Predictions of a model fitted to DFT for materials that may not exist

## amorphous Y72Si28 oxynitride with 40% N
an ML model of a learned potential results
volumetric mass density: 4.66 g/cm^3